Estimates from a network trained on simulations (not calculations).

B2Si2O7 in C2/m, B migration by the vacancy mechanism, charge: 3, path: the easiest by ML-r2SCAN on a learned potential's paths -> diffusion energy barrier 1.99 eV
monoclinic CsTlF₆ in P2/m, monoclinic by ML-r2SCAN+rVV10 -> E_form -1.82 eV atom⁻¹
monoclinic Rb₂SbF₇ in C2/m, monoclinic by ML-r²SCAN -> E_form -2.83 eV atom⁻¹
rhombohedral PdNiSr₂ in R3m, rhombohedral by ML-PBEsol + SOC -> room-temperature resistivity 16.4 μΩ-cm
monoclinic Np₂NaSbS₈ in Cm, monoclinic by ML-r2SCAN+rVV10 -> effective mass of holes 2.74 mₑ
La0.5Bi0.5Al0.25Sc0.75O3/LaScO3 on SrTiO3(001) by an ML model of a dielectric-dependent hybrid + SOC (remark: this method failed a lab check) -> barrier height for electrons going from La₀.₅Bi₀.₅Al₀.₂₅Sc₀.₇₅O₃ to LaScO₃ 1.71 eV
Bi3OsO7 in C2221 by ML-r²SCAN -> effective mass of holes 1.86 mₑ
amorphous W68Ta14Cu18 by ML-r²SCAN (remark: a learned potential made the glass; the modulus is about 15% above a fully relaxed glass's) -> Young's modulus of elasticity 191 GPa
MgO(110) (rock salt type) with a Cu(111) overlayer by ML-r2SCAN+rVV10 with HSE06 band edges -> electron Schottky barrier 3.15 eV
triclinic C₆H₇K₂NO₉W in P1̄, triclinic by ML-r2SCAN+rVV10 -> effective mass of electrons 13.0 mₑ
amorphous SiO₂/HfO₂ gate stack with 75% Dy–25% W oxide dipole layer by ML-r²SCAN (remark: a learned potential made the glass; this method failed a lab check; the HfO2 is largely crystalline) -> threshold voltage shift -0.265 V
Fm3̄m LiI(100)/Pm3̄m Ca₃SnO(110) heterostructure by ML-r2SCAN+rVV10 with HSE06 band edges -> barrier height for holes going from LiI to Ca₃SnO -4.64 eV
TiB2 on ZnS(001) by ML-r²SCAN -> interface energy 1.48 J m⁻²
AlAs0.1875P0.0625Sb0.75/GaAs0.125P0.875 on AlP(001) by ML-HSE06 + SOC (remark: this method failed a lab check) -> barrier height for electrons going from AlAs₀.₁₈₇₅P₀.₀₆₂₅Sb₀.₇₅ to GaAs₀.₁₂₅P₀.₈₇₅ 0.64 eV
orthorhombic ScYSe₃(100) in Pnma, orthorhombic by ML-r2SCAN+rVV10 -> surface formation energy 0.81 J m⁻²
orthorhombic Bi₆Al₂Sr₅(120) in Pbam, orthorhombic by ML-r2SCAN+rVV10 -> electron work function 3.73 eV
tetragonal Ag₅As₅Se₆S₄Br₁₀ in I4̄m2, tetragonal, Br vacancy, in the growth that favours it most by ML-r2SCAN+rVV10 with HSE06 band edges (remark: further charges may be stable) -> formation energy (E_F = E_g/2) 0.97 eV
tetragonal ScAgNa₂As₂(001) in P4̄m2, tetragonal by ML-r2SCAN+rVV10 -> ionization potential 2.85 eV
monoclinic SnV₂Mg₆O₁₃(001) in P2₁, monoclinic, from the bulk band edges by ML-r²SCAN -> ionization potential 7.16 eV
monoclinic Bi₅La₉O₅ in C2/m, monoclinic by ML-r2SCAN+rVV10 -> K_0 66 GPa
rhombohedral V₂Al₇Be₂RbO₁₈ in R3̄m, rhombohedral by ML-r²SCAN -> static dielectric constant κ 7.3
amorphous Sn29Zn25In24Nb22 oxide by ML-r2SCAN+rVV10 (remark: a learned potential made the glass) -> Young's modulus of elasticity 105 GPa
orthorhombic ordered In₀.₈Al₀.₂N(010) in Pna2₁, orthorhombic by ML-r2SCAN+rVV10 -> surface formation energy 1.80 J m⁻²
Fm3̄m AgBr(110)/Pna2₁ BiInO₃(100) heterostructure by ML-r2SCAN+rVV10 with HSE06 band edges -> barrier height for holes going from AgBr to BiInO₃ 0.79 eV
rhombohedral diarsenic tritelluride (As₂Te₃) in R3̄m, rhombohedral, vacancy-mediated Te self-diffusion, ion charge: -2, path: the easiest by ML-HSE06 on a learned potential's paths -> diffusion energy barrier 0.70 eV
GaN(0001̄) with a PdSi overlayer by ML-r2SCAN with HSE06 band edges (remark: this method failed a lab check) -> electron Schottky barrier 0.78 eV
In₀.₁₈₇₅Ga₀.₈₁₂₅As₀.₂₅Sb₀.₇₅/CdSe heterojunction (substrate: Zn₀.₈₇₅Cd₀.₁₂₅Te(001)) by ML-HSE06 + SOC (remark: this method failed a lab check) -> barrier height for holes going from In₀.₁₈₇₅Ga₀.₈₁₂₅As₀.₂₅Sb₀.₇₅ to CdSe 1.34 eV
tetragonal Ga₃In₆Zr₁₀Mg₅ in I4/mcm, tetragonal by ML-r²SCAN -> shear modulus 47.5 GPa
triclinic Zn₃Be₂Sr₅Te₅O₂₅(001) in P1̄, triclinic, from the bulk band edges by ML-HSE06 -> ionization potential 6.87 eV
orthorhombic InCs₉B₃As₇ in Pmc2₁, orthorhombic by ML-r2SCAN+rVV10 (remark: without LO-TO splitting) -> highest optical phonon frequency at Γ 967 cm^-1
film of Fm3̄m Pt(110) on P4̄m2 AlInAs₂(100) [zincblende (110)] by ML-r2SCAN+rVV10 with HSE06 band edges (remark: this method failed a lab check) -> electron Schottky barrier 0.68 eV
tetragonal bismuth vanadium tetraoxide (BiVO₄) in P4/nbm, tetragonal, temperature: 300 by ML-r²SCAN -> average LTC at 300 K excluding isotope scattering, from r2SCAN Boltzmann transport calculations 1.92 W/mK